ML-DFT (r2SCAN) gives Zr$_{2}$SiC$_{3}$ [R3m, #160] an estimated bandgap energy of 0.00 eV. ML-r²SCAN+rVV10 gives Ce$_{2}$Br$_{5}$ [P2$_{1}$/m, #11] (remark: without LO-TO splitting) a highest Γ-point phonon frequency of 176 1/cm. ML-r²SCAN+rVV10 gives Fm$\bar{3}$m LaMg$_{3}$(111) on a P4/nmm ThOS(001) substrate (remark: this method failed a lab check) an ideal work of separation of 1.24 J/m². ML-DFT (r2SCAN) gives HfSiO$_{6}$ [Cmmm, #65] an estimated bandgap energy of 2.60 eV. ML-r²SCAN+rVV10 predicts that monolayer GaS on AuAl2(111) has an energy per unit area to separate the interface into unrelaxed slabs of 0.32 J/m². ML-DFT (r2SCAN) predicts that PdTi$_{6}$Sb$_{2}$ [P$\bar{6}$2m, #189] has a rigidity modulus of 60 GPa. ML-DFT (r2SCAN) predicts that Zn$_{5}$OSe$_{4}$ [I$\bar{4}$m2, #119] has a rigidity modulus of 30.1 GPa. ML-DFT (r2SCAN) predicts that largely disordered Sc3Ir on amorphous Al2O3 with 7 O/nm² between them (remark: a learned potential made the glass) has a work per unit area to separate the interface without relaxation of 3.12 J/m². ML-r²SCAN+rVV10 gives the (101) MoSn$_{2}$O$_{7}$ surface [P2$_{1}$, #4] an ionisation energy of 8.04 eV. ML-DFT (r2SCAN) predicts that the (013) surface of ScO(IO3) [Pnma] has an ionisation energy of 6.91 eV. ML-DFT (r2SCAN) gives Pd$_{2}$Rh$_{3}$Sr [I4/mcm, #140] an estimated bandgap energy of 0.00 eV. ML-DFT (r2SCAN) predicts that the (10$\bar{1}$0) BiMg$_{14}$Sb surface [P$\bar{6}$m2, #187] has a vacuum work function of 3.70 eV. ML-HSE06 + spin-orbit coupling predicts that the junction between In$_{0.125}$Al$_{0.6875}$Ga$_{0.1875}$P and In$_{0.375}$Ga$_{0.625}$As$_{0.3125}$P$_{0.6875}$ grown on GaAs(001) (remark: this method failed a lab check) has a valence band offset of In$_{0.125}$Al$_{0.6875}$Ga$_{0.1875}$P with respect to In$_{0.375}$Ga$_{0.625}$As$_{0.3125}$P$_{0.6875}$ of -0.47 eV. ML-hybrid DFT (HSE06) gives a Se interstitial ($\mathrm{Se_{i}}$) in ordered SiTe$_{1.25}$Se$_{0.75}$ [P2$_{1}$/c, #14] (remark: further charges may be stable) a (0/+) defect level above the top of the valence band of 0.14 eV. ML-r²SCAN+rVV10 predicts that Al$_{3}$LiNaSbTe$_{4}$ [P1, #1] has a bulk modulus K of 31.1 GPa. ML-r²SCAN+rVV10 predicts that Pm$\bar{3}$m KHgF$_{3}$(110) on a P4/mmm FePt(101) substrate (remark: this method failed a lab check) has an ideal work of separation of 2.02 J/m². ML-r²SCAN on a learned potential's paths gives diffusion of interstitial O in Hf$_{6}$C$_{3}$O$_{2}$ [C2/m, #12] (path: the easiest) a migration energy barrier of 2.41 eV. ML-DD-RSH-CAM predicts that a Mo atom occupying an As lattice site ($\mathrm{Mo_{As}}$) in zinc pyroarsenate [C2/c, #15] (remark: further charges may be stable) has a (0/+) defect level above the top of the valence band of 4.61 eV. ML-DFT (r2SCAN) gives the (101) PtCr$_{2}$N surface [P2$_{1}$/m, #11] a vacuum work function of 4.35 eV. ML-DFT (r2SCAN) predicts that PtIrVAl$_{2}$Nb [Cmcm, #63] has a resistivity ρ at 300 K of 37.3 μΩ·cm. ML-DFT (r2SCAN) gives the (100) surface of Be3Zn2Cd4Se9 [C2/m] (from the bulk band edges) an ionisation energy of 5.91 eV. ML-DFT (r2SCAN) gives Mo$_{6}$Zn$_{9}$Sc$_{2}$La$_{3}$Ca$_{2}$ [P$\bar{6}$, #174] an E$_{form}$ of -0.10 eV atom⁻¹. ML-hybrid DFT (HSE06) predicts that the (12$\bar{3}$2) barium titanate surface [R$\bar{3}$c, #167] (from the bulk band edges) has an ionisation energy of 6.73 eV. ML-DFT (r2SCAN) predicts that AsY$_{29}$N$_{50}$ [Amm2, #38] has a rigidity modulus of 77 GPa. ML-hybrid DFT (HSE06) gives the (0001) Ca$_{3}$CoC$_{3}$N$_{3}$ surface [P6$_{3}$/m, #176] (from the bulk band edges) an ionisation energy of 3.44 eV. ML-DFT (r2SCAN) gives the (021) surface of K4ThMo2W2O16 [C2] an E$_{surf}$ of 0.42 J/m². ML-r²SCAN with HSE06 band edges predicts that YB2 on Si(001), with segregated Be (remark: this method failed a lab check) has an n-type Schottky barrier height of 0.40 eV. ML-DFT (r2SCAN) predicts that the (001) In$_{3}$Na$_{2}$Br$_{7}$ surface [Cmc2$_{1}$, #36] has an E$_{surf}$ of 0.10 J/m². ML-DFT (r2SCAN) gives Y3CoRuGa4 [P-6] an estimated bandgap energy of 0.00 eV. ML-r²SCAN+rVV10 with HSE06 band edges predicts that the interface between CoAl(110) and KTaO$_{3}$(110) has an n-type Schottky barrier height of -0.30 eV. ML-r²SCAN+rVV10 gives amorphous Si55Ge14Te31 (remark: a learned potential made the glass) an energy of formation from the elements of 0.13 eV atom⁻¹. ML-r²SCAN+rVV10 with HSE06 band edges gives the interface between W(110) and PbO(001) an n-type Schottky barrier height of 0.64 eV.